Learned estimates of DFT results for possibly hypothetical materials.

formula  functional  unrelaxed work of separation [J/m²]
Sc(0001)–monolayer MoSSe (Se side down) interface  ML-r²SCAN+rVV10  1.97
monolayer GaSe on Ir(110)  ML-r²SCAN+rVV10  1.27